Estimates for ideal, clean interfaces

LuMg (110)/Dy$_2$O$_3$ (110) stack / surrogate r2SCAN+rVV10 (remark: this method failed a lab check: work of separation) / W$_{sep}$: 2 J m-2
TiAl (110)/WC (10$\bar{1}$0) stack / surrogate r2SCAN+rVV10 / W$_{sep}$: 5.1 J m-2
ReB$_2$ (11$\bar{2}$0) (rhenium diboride structure)–W (110) interface / surrogate r2SCAN+rVV10 (remark: this method has passed no lab check, and failed one on pairs that react) / W$_{sep}$: 5.84 J m-2
Pm-3m YPt3(100) on I4/mmm WSi2(001) / surrogate r2SCAN+rVV10 / W$_{sep}$: 4.75 J m-2
TiB$_2$ (10$\bar{1}$2)/MgPd (110) stack / surrogate r2SCAN+rVV10 / W$_{sep}$: 2.64 J m-2
cubic CuI (110)/FeSi (100) stack / surrogate r2SCAN+rVV10 / W$_{sep}$: 1.17 J m-2
P-6m2 NbN(10-11) on P63/mmc MgMoN2(0001) / surrogate r2SCAN+rVV10 (remark: this method failed a lab check: work of separation) / W$_{sep}$: 1.64 J m-2
ZnGa$_2$Te$_4$ (001)/ZnAl$_2$O$_4$ (100) stack / surrogate r2SCAN+rVV10 / W$_{sep}$: 1.24 J m-2
Cu$_3$Al (021)/WC (11$\bar{2}$0) stack / surrogate r2SCAN+rVV10 / W$_{sep}$: 3.37 J m-2
Gd$_3$NbO$_7$ (100)/La$_2$Zr$_2$O$_7$ (110) stack / surrogate r2SCAN+rVV10 / W$_{sep}$: 2.05 J m-2
Ta$_3$AlC$_2$ (0001)/Ni$_3$S$_2$ (10$\bar{1}$1) stack / surrogate r2SCAN+rVV10 / W$_{sep}$: 3.5 J m-2
B$_{13}$C$_2$ (0001)/VIr$_3$ (111) stack / surrogate r2SCAN+rVV10 / W$_{sep}$: 5.76 J m-2
RuAl (110)/Ca$_4$As$_2$O (001) stack / surrogate r2SCAN+rVV10 (remark: this method failed a lab check: work of separation) / W$_{sep}$: 1.45 J m-2
I4/mcm Co2B(110) on P6/mmm VB2(10-11) / surrogate r2SCAN+rVV10 / W$_{sep}$: 4.51 J m-2
TaN-terminated Ta$_2$N (10$\bar{1}$1) (ε-Fe2N structure)–Hf (0001) interface / surrogate r2SCAN+rVV10 (remark: this method has passed no lab check, and failed one on pairs that react) / W$_{sep}$: 3.83 J m-2
P6/mmm SrAg5(10-10) on Im-3m Nb(100) / surrogate r2SCAN+rVV10 / W$_{sep}$: 2.72 J m-2
R-3m LiPb(11-20) on Im-3m Mo(111) / surrogate r2SCAN+rVV10 / W$_{sep}$: 2.23 J m-2
I41/amd In2S3(001) on I-42m Cu2WS4(001) / surrogate r2SCAN+rVV10 / W$_{sep}$: 0.34 J m-2
Y$_5$Si$_3$ (10$\bar{1}$0)/AgLaOS (102) stack / surrogate r2SCAN+rVV10 (remark: this method failed a lab check: work of separation) / W$_{sep}$: 2.21 J m-2
P21/c MoO2(010) on C2/m TiO(001) / surrogate r2SCAN+rVV10 / W$_{sep}$: 2.31 J m-2
FeCo (110)/ZnSiAs$_2$ (110) stack / surrogate r2SCAN+rVV10 (remark: this method failed a lab check: work of separation) / W$_{sep}$: 2.56 J m-2
P41212 SiO2(101) on P-3m1 HfSe2(0001) / surrogate r2SCAN+rVV10 / W$_{sep}$: 1.15 J m-2
TaGe$_2$ (0001)/Nb$_2$O$_5$ (100) stack / surrogate r2SCAN+rVV10 (remark: this method failed a lab check: work of separation) / W$_{sep}$: 1.51 J m-2
SnO$_2$ (100)/OsSi (100) stack / surrogate r2SCAN+rVV10 / W$_{sep}$: 2.22 J m-2
Pd (100)/Bi$_2$Te$_2$S (0001) stack / surrogate r2SCAN+rVV10 (remark: this method failed a lab check: work of separation) / W$_{sep}$: 1.5 J m-2
Cu$_2$O (110)/LiI (110) stack / surrogate r2SCAN+rVV10 / W$_{sep}$: 1.18 J m-2
Fm-3m Ca(100) on Fddd TiGe2(111) / surrogate r2SCAN+rVV10 / W$_{sep}$: 2.18 J m-2
HfS$_3$ (001)/KAuO$_2$ (010) stack / surrogate r2SCAN+rVV10 / W$_{sep}$: 0.22 J m-2
ScPt (110)/LaScO$_3$ (100) stack / surrogate r2SCAN+rVV10 (remark: this method failed a lab check: work of separation) / W$_{sep}$: 1.82 J m-2
MoB (001)/BaTe (100) stack / surrogate r2SCAN+rVV10 (remark: this method failed a lab check: work of separation) / W$_{sep}$: 0.91 J m-2
P63/mmc Re(10-10) on Pm-3m FeCo(110) / surrogate r2SCAN+rVV10 / W$_{sep}$: 4.51 J m-2
V$_3$B$_2$ (100)/CaIr$_2$P$_2$ (0001) stack / surrogate r2SCAN+rVV10 (remark: this method failed a lab check: work of separation) / W$_{sep}$: 4.11 J m-2